| Compound | Theory | Remark | Energy of formation per atom [eV atom⁻¹] |
|---|---|---|---|
| amorphous Al60La31Si7Sc2 oxide | ML-DFT (r2SCAN) | a learned potential made the glass | -3.3 |
| amorphous Si93Sc7 oxide | ML-DFT (r2SCAN) | a learned potential made the glass | -3.0 |
| amorphous Y53Si26Sc21 oxide | ML-DFT (r2SCAN) | a learned potential made the glass | -3.5 |
| amorphous Mg65Si29Cs6 oxynitride with 10% N | ML-DFT (r2SCAN) | a learned potential made the glass | -2.7 |
| amorphous Al66Sb34 oxynitride with 28% N | ML-DFT (r2SCAN) | a learned potential made the glass | -2.1 |
| amorphous Ga21Ge10Sb19Te50 | ML-r²SCAN+D3 | a learned potential made the glass | -0.1 |
| amorphous 30.7Y2O3·35.3SiO2·34SrO | ML-DFT (r2SCAN) | a learned potential made the glass | -3.4 |
| amorphous Si71Sr15Mg14 oxynitride with 14% N | ML-DFT (r2SCAN) | a learned potential made the glass | -2.7 |
| amorphous Al48Ti29Si23 oxide | ML-DFT (r2SCAN) | a learned potential made the glass | -3.0 |
| amorphous Ga26Si9Se41S24 | ML-r²SCAN+D3 | a learned potential made the glass | -0.5 |
| amorphous As52Mg48 oxide | ML-DFT (r2SCAN) | a learned potential made the glass | -2.4 |
| amorphous As15Se36S49 | ML-r²SCAN+D3 | a learned potential made the glass | 0.0 |
| amorphous Si11Ga7Te82 | ML-r²SCAN+D3 | a learned potential made the glass | 0.0 |
| amorphous Sb83Mg17 oxide | ML-DFT (r2SCAN) | a learned potential made the glass | -2.0 |
| amorphous Si0.84Sr0.16O0.998N0.561 | ML-DFT (r2SCAN) | a learned potential made the glass | -2.2 |
| amorphous Ga13Ge20S67 | ML-r²SCAN+D3 | a learned potential made the glass | -0.4 |
| amorphous Si0.72Sc0.28O1.33N0.353 | ML-DFT (r2SCAN) | a learned potential made the glass | -2.7 |
| amorphous 35.6Ta2O5·33.9Al2O3·30.5SiO2 | ML-DFT (r2SCAN) | a learned potential made the glass | -3.0 |
| amorphous 50Ta2O5·16.7La2O3·33.3SiO2 | ML-DFT (r2SCAN) | a learned potential made the glass | -3.1 |
| amorphous Al0.77Ta0.23O1.014N0.477 | ML-DFT (r2SCAN) | a learned potential made the glass | -2.4 |
| amorphous 59.9SiO2·33.2MgO·7Sc2O3 | ML-DFT (r2SCAN) | a learned potential made the glass | -3.0 |
| amorphous Si0.5Sc0.32Al0.11La0.07O1.407N0.229 | ML-DFT (r2SCAN) | a learned potential made the glass | -3.0 |
| amorphous Al87La13 oxynitride with 20% N | ML-DFT (r2SCAN) | a learned potential made the glass | -2.8 |
| amorphous Si0.76Sc0.24O1.561N0.213 | ML-DFT (r2SCAN) | a learned potential made the glass | -2.8 |